CaBiO2Br (Cmcm); ML-r2SCAN meta-GGA; characteristic Debye temperature Θ: 247 K
Sc6Ag2MnO (Fm-3m); ML-r2SCAN meta-GGA; characteristic Debye temperature Θ: 401 K
La2AsSe (R-3m); ML-r2SCAN+rVV10; characteristic Debye temperature Θ: 280 K
RaPd4As3 (P4/mmm); ML-r2SCAN meta-GGA; characteristic Debye temperature Θ: 206 K
Sr3Ca3Ag4 (Amm2); ML-r2SCAN meta-GGA; characteristic Debye temperature Θ: 177 K
GeIrO (P21/c); ML-r2SCAN meta-GGA; characteristic Debye temperature Θ: 363 K
Ba2Ag4Ge3Sb (P-4m2); ML-r2SCAN meta-GGA; characteristic Debye temperature Θ: 207 K
Zr2Mn5In3Fe (P3); ML-r2SCAN meta-GGA; characteristic Debye temperature Θ: 321 K
LiAlF4 (Pmma); ML-r2SCAN meta-GGA; characteristic Debye temperature Θ: 639 K
Y2Bi4O9 (C2); ML-r2SCAN meta-GGA; characteristic Debye temperature Θ: 267 K
Y14Al24Co2Hg7 (P2/m); ML-r2SCAN meta-GGA; characteristic Debye temperature Θ: 363 K
ScNi2Si2 (I4/mmm); ML-r2SCAN meta-GGA; characteristic Debye temperature Θ: 504 K
Mg3Nb2 (I4/mmm); ML-r2SCAN meta-GGA; characteristic Debye temperature Θ: 378 K
TiHfSb (P4/nmm); ML-r2SCAN meta-GGA; characteristic Debye temperature Θ: 250 K
Zr2Pd3Ir (P4mm); ML-r2SCAN meta-GGA; characteristic Debye temperature Θ: 292 K
BaNiPdF6 (C2); ML-r2SCAN meta-GGA; characteristic Debye temperature Θ: 231 K